These calculated values have been blurred a little, so none is exact

formula	space group	case	method	remark	result
α-quartz SiO2	P3221	1NN complex of a single C atom replacing O with Ga on the Si sublattice	approximate HSE06	C_O–Ga_Si can rearrange into a lower defect	charge-neutral pair binding energy 2.91 eV
monoclinic HfO2	-	F_O-S_O complex	approximate HSE06	F_O–S_O(+7) is lower with its parts further apart; F_O–S_O(+7) may not be converged; F_O–S_O(+5) may not be converged; a level of F_O–S_O may be missing	position of the +7/+5 level above the VBM 1.24 eV
4H-SiC	-	Al_Si substitution next to substitutional Si on the C sublattice	approximate HSE06	-	ε(0/-1) above the valence band maximum 1.07 eV
theta-Al2O3	-	Mg on Al's site next to a vacancy of Al	approximate HSE06	Mg_Al–v_Al(-3) may not be converged; Mg_Al–v_Al can rearrange into a lower defect	-2/-3 level, VBM-referenced 2.04 eV
wurtzite GaN	-	In on Ga's site next to S on N's site	approximate HSE06	-	binding energy at E_F = the valence band's top 0.06 eV
monoclinic ZrO2	-	scandium at a zirconium site beside fluorine at an oxygen site	approximate HSE06	-	binding energy (positive if they attract) (Fermi level at the conduction band's bottom) 0.23 eV
c-Si	-	Ga-on-Si substitution adjacent to interstitial Mn	approximate HSE06	-	binding energy with the Fermi level at the conduction band's bottom 0.48 eV
HfZrO4	Pc	first-neighbour pair formed by Al occupying one Zr site and Ga at a site normally held by Hf, an ordered alloy	approximate HSE06	-	pair binding energy at total charge -2 0.03 eV
InGaZnO4	P2/m	Li on Zn's site next to Zn on Ga's site, an ordered alloy	approximate HSE06	-	binding energy, neutral complex from neutral partners 0.05 eV